Neural-network predictions for real and hypothetical materials (not first-principles results).

ML-r2SCAN run on PdCaBaS3 (C2/m) finished: electron effective mass m* = 0.38 m_0
ML-r2SCAN run on Be2BaSi2O7 (C2/c) finished: electron effective mass m* = 0.50 m_0
ML-r2SCAN run on Mg6NiPdBi6O18 (R-3) finished: E_form = -1.80 eV per atom
ML-PBE0 run on Ti2N2O (Cmc21), vacancy on the O sublattice (VO) (remark: further charges may be stable) finished: (0/-1) charge transition level above the VBM = 2.37 eV
ML-r²SCAN with HSE06's shift run on amorphous Si-K-Ge-O (cation ratio Si:K:Ge = 57:27:16) (remark: a learned potential made the glass; this method failed a lab check) finished: estimated E_g (Tauc) = 5.51 eV
ML-r²SCANh run on ZnMg3Si3P6Se (R3) finished: low-frequency dielectric constant = 9.4
ML-r²SCAN+D4 run on Am2FeBaS5 (I4/mcm) finished: G-modulus = 32.6 GPa
ML-r²SCAN+U+rVV10 run on VCa3Br8 (R-3m) finished: E_form = -2.02 eV per atom
ML-r²SCAN+rVV10 run on AuKCl6 (C2/m) finished: effective mass (holes) = 2.41 m_0
ML-r2SCAN run on Yb3TaAl2Rh3 (Pnma) finished: E_form = -0.73 eV per atom
ML-r²SCAN+rVV10 with HSE06 band edges run on BaSrTi2O6 (110) [perovskite (100)] contacted by Ti (10-11) (remark: this method failed a lab check) finished: n-type barrier height = 0.10 eV
ML-r2SCAN run on amorphous Si32.5Zr4.9O38.2N24.4 (remark: a learned potential made the glass) finished: dielectric constant κ (static) = 7.22